Estimates, from a fitted model

Table. ML-estimated thermal conductivity [W/(cm K)].
Mg2RuS4: 0.024
HfAgH: 0.24
Sr4GdB3O10: 0.015
RbY0.95Sc0.05S2 (R-3m): 0.027
K0.3Li0.7InSe2: 0.017
Ti0.8Te4V3.2Ge (Pbam): 0.016
Li3VMo3H4O15: 0.018
BiO: 0.17